1. amorphous Te₆₇As₂₄Ge₅Al₄: ML-r2SCAN+D3 (remark: a learned potential made the glass) formation energy E_f 0.07 eV atom⁻¹
2. CsRbTiAs (space group Pmn2₁): ML-GW (G₀W₀@r2SCAN) estimated Eg 0.95 eV
3. KLiHfSe3 (space group P21/m), (001) surface: ML-r2SCAN meta-GGA ionization potential 4.62 eV
4. interface of CaTiO₃ with SrSnO₃, pseudomorphic on KNbO₃(001): an ML model of a dielectric-dependent hybrid with spin–orbit coupling (remark: this method failed a lab check) conduction-band edge of the second layer above that of the first layer 0.01 eV
5. amorphous Sb₄₀Te₃₉Ge₂₁: ML-r2SCAN with HSE06's shift (remark: a learned potential made the glass; this method failed a lab check) estimated optical band gap Eg from the Tauc plot 0.34 eV
6. Co3Si on amorphous ZrO2: ML-r2SCAN meta-GGA (remark: a learned potential made the glass) unrelaxed W_sep 1.76 J m⁻²
7. Nb(110) coating on ThO₂(110) (fluorite structure): ML-r2SCAN+rVV10 with HSE06 band edges n-type Schottky barrier 1.92 eV
8. interface of AlGaSb (87.5% Al) with InGaAs (93.75% In), pseudomorphic on GaAs₀.₃₁₂₅Sb₀.₆₈₇₅(001): ML-HSE06 with spin–orbit coupling (remark: this method failed a lab check) valence-band edge of the first layer above that of the second layer 0.36 eV
9. interface of CaHf₀.₂₅Zr₀.₇₅O₃ with AgNb₀.₇₅Sb₀.₂₅O₃, pseudomorphic on Sr₀.₅Pb₀.₅ZrO₃(001): an ML model of a dielectric-dependent hybrid with spin–orbit coupling (remark: this method failed a lab check) valence-band edge of the first layer above that of the second layer -0.95 eV
10. Co(0001) on MoO2(−101) (tugarinovite structure): ML-r2SCAN+rVV10 (remark: this method failed a lab check) interfacial work of separation 1.87 J m⁻²
11. ErS/ZnS(001): ML-r2SCAN meta-GGA interface energy per unit area -0.79 J m⁻²
12. amorphous Si70La24Ti6 oxynitride with 34% N: ML-HSE06 hybrid DFT (remark: a learned potential made the glass) estimated Eg (with band tails) 3.67 eV
13. Mg₂V₂O₇ (space group P1̄), antisite Mg on the vanadium sublattice (Mg_V): ML-HSE06 hybrid DFT (remark: further charges may be stable) (0/-1) CTL above the VBM 2.33 eV
14. Rb2Li5Al7O14 (space group Ama2): ML-r2SCAN meta-GGA ΔEf -2.88 eV atom⁻¹
15. Rb3ScTi2O7 (space group P63/mmc): ML-r2SCAN meta-GGA total (electronic + ionic) dielectric constant 15.0
16. K₃GaIr₆O₁₉ (space group R3), neutral O vacancy (V_O), oxygen chemical potential at its upper limit: ML-r2SCAN meta-GGA formation enthalpy 0.25 eV
17. Ru(101̄1)/single-layer BiOBr junction: ML-r2SCAN+rVV10 unrelaxed work of adhesion 0.65 J m⁻²
18. C₁₄H₂₈N₂O₈ (space group P1̄), neutral O vacancy (V_O), oxygen chemical potential at its upper limit: ML-r2SCAN meta-GGA formation enthalpy 2.81 eV
19. Ru₃Sn₇ (space group Im3̄m): ML-DFT (PBEsol) G 38.5 GPa
20. tetragonal WO₃(001) on orthorhombic Pb₂OClF(010), lattice match 2: ML-r2SCAN+rVV10 (remark: this method failed a lab check) interfacial work of separation 0.30 J m⁻²
21. ZnGa2S4 (space group I-4), Mg on Ga's site: ML-r2SCAN with HSE06 band edges (remark: further charges may be stable) (0/-1) CTL above the VBM 0.67 eV
22. trigonal SnS₂(0001) on orthorhombic Sr₂Sn(001): ML-r2SCAN+rVV10 (remark: this method failed a lab check) interfacial work of separation 1.29 J m⁻²
23. SrSc₂O₄ (space group Pnma): ML-r2SCAN meta-GGA direction-averaged coefficient of linear thermal expansion (CLTE) at 300 K 9.4 ppm/K
24. (101̄) C₅H₅ClN₂ surface (space group P2₁/c), from the bulk band edges: ML-HSE06 hybrid DFT ionization potential 6.35 eV
25. amorphous In56Sn20Zr16Al8 oxide: ML-r2SCAN meta-GGA (remark: a learned potential made the glass) static relative permittivity 16.5
26. In (space group Fm3̄m), dilute Ti impurity: ML-r2SCAN meta-GGA heat of solution with respect to the pure elemental solute 0.28 eV
27. (130) Ba₄Sc₆O₁₃ surface (space group Iba2), from the bulk band edges: ML-HSE06 hybrid DFT ionization potential 4.81 eV
28. ZrNi₃/Cd₂SeTe(001): ML-r2SCAN with HSE06 band edges (remark: this method failed a lab check) n-type Schottky barrier -0.02 eV
29. Pnma SrSnO3(101) on Fm-3m TaN(100): ML-r2SCAN+rVV10 (remark: this method failed a lab check) interfacial work of separation 2.75 J m⁻²
30. amorphous GeO₂-TeO₂ (28 mol% TeO₂, balance GeO₂): ML-r2SCAN+rVV10 (remark: a learned potential made the glass) Young modulus 49.0 GPa
31. (100) NbSiTe surface (space group P4/nmm): ML-DFT (PBEsol) surface energy γ 0.89 J m⁻²
32. P21/c HfO2(11-1) on P-3m1 MgCl2(0001): ML-r2SCAN+rVV10 with HSE06 band edges valence-band edge of the film above that of the substrate 1.28 eV